Estimates for ideal, clean interfaces

* Cmcm AgCuS(010) covered by I4/mcm Ta<sub>2</sub>B(001): estimated r2SCAN+rVV10 (remark: this method failed a lab check: work of separation) work of interfacial separation 3.2 J/m2